Estimates from a network trained on simulations (not simulated directly):

With ML-r2SCAN+rVV10, we obtain for melt-quenched amorphous Te0.59Ba0.33Nb0.08O0.18N1.02 (remark: a learned potential made the glass) a Young's modulus of 31.5 GPa.